{"compound": "YIn(BO3)2", "space_group": "R-3", "method": "ML-r²SCAN, of the electrons alone, at long wavelengths", "double refraction": 0.088}
{"compound": "Ca3Ta2O8", "space_group": "R-3m", "method": "ML-DFT-HSE06", "double refraction": 0.024}
{"compound": "Ba2CaSn2O7", "space_group": "I4/mmm", "method": "ML-DFT-HSE06", "double refraction": 0.014}
{"compound": "Ba2TaMoO6", "space_group": "Fm-3m", "method": "ML-r²SCAN+U and HSE06", "double refraction": 0.004}